Machine-learning estimates, not calculations

estimated HSE06 predicts that the W_Hf-Li_i complex in o-HfO2 [Pca21] (remark: shallow levels aren't counted) has a location of ε(+2/+1) above the valence band edge of 3.34 eV.